Approximate values: calculated results with some random noise added.

Property: work of separation; system: LiZn (111) (Fd-3m) on top of Cr (111) (Im-3m); approximate r²SCAN+rVV10 value: 3.4 J/m².
The approximate r²SCAN+rVV10 data give the work of separation for the SnO2 (100) (rutile structure)–Nb (110) interface (remark: the interface didn't stay intact; this method failed its lab check) as 4.1 J/m².
According to approximate r²SCAN+rVV10, the work of separation for Y(0001) on Ti2N(110) (anti-rutile structure) equals 2.38 J/m².
For the work of separation for AgTaF6 (001) (P42/mcm) on top of HfZrO4 (001) (P-1) [baddeleyite (001)], the approximate r²SCAN+rVV10 value is 1.58 J/m².
The approximate r²SCAN+rVV10 prediction for the work of separation of CdSiAs2 (110) (I-42d) on top of InSb (110) (F-43m) is 0.5 J/m².
The approximate r²SCAN+rVV10 work of separation for Tm (10-11) (P63/mmc) on top of CoSn2 (100) (I4/mcm) is 2.57 J/m².
For the work of separation for the BaF2 (111) (fluorite structure)–CuPd (110) interface (remark: this method failed a lab check: a work of adhesion's change between two substrates), the approximate r²SCAN+rVV10 value is 0.26 J/m².
For the work of separation of Mo2N (001) (I41/amd) on top of MoTe2 (001) (P21/m), approximate r²SCAN+rVV10 yields about 2.22 J/m².
At the approximate r²SCAN+rVV10 level, the work of separation for Zn(0001) on Si-ended CoSi(111) (FeSi structure) is 2.94 J/m².
In approximate r²SCAN+rVV10, the work of separation associated with the WO2 (100) (tugarinovite structure)–Sb (0001) interface is about 0.3 J/m².
Our approximate r²SCAN+rVV10 estimate of the work of separation for I4/mmm OsAl2(001) on I-42m Zr3GeO8(001) is 2.59 J/m².
Entry for GaP (110) (F-43m) on top of MgO2H2 (0001) (P-3m1): approximate r²SCAN+rVV10 work of separation = 0.50 J/m².
For the work of separation of I41/a NbO2(100) on P63/mmc MoSe2(0001), approximate r²SCAN+rVV10 yields 0.4 J/m².
